Estimates for ideal, clean interfaces

| Compound | Functional | Remark | Interface separation energy [J/m²] |
|---|---|---|---|
| P63/mmc Ti3Al(10-10) on Fm-3m YP(100) | surrogate r²SCAN+rVV10 | - | 2.34 |
| Fd-3m Ge(110) on Cm ScAl3N4(010) [wurtzite (11-20)] | surrogate r²SCAN+rVV10 | - | 1.64 |
| NbP(001) grown on Zn3Mo2O9(001) | surrogate r²SCAN+rVV10 | this method failed a lab check: work of separation | 2.53 |
| Pm-3m NbO(100) on Pm-3m LuPd(111) | surrogate r²SCAN+rVV10 | - | 3.02 |
| 4H SiC(0001)B on P21/m V2O5(001) | surrogate r²SCAN+rVV10 | - | 1.56 |
| PbS(110) grown on RbAu(100) | surrogate r²SCAN+rVV10 | - | 0.72 |
| CsBr(110) grown on InTaO4(110) | surrogate r²SCAN+rVV10 | - | 0.47 |
| BaO(100) grown on ZnSe(100) | surrogate r²SCAN+rVV10 | - | 1.14 |
| TiC(100) grown on Ta2Se(001) | surrogate r²SCAN+rVV10 | - | 0.53 |
| I4/mcm Cr5B3(001) on Pnma NaMgF3(010) | surrogate r²SCAN+rVV10 | this method failed a lab check: work of separation | 1.7 |
| Im-3m W(110) on F-43m GaP(110) | surrogate r²SCAN+rVV10 | this method failed a lab check: work of separation | 3.06 |
| Ni(111) grown on Zr2InN(0001) | surrogate r²SCAN+rVV10 | - | 5 |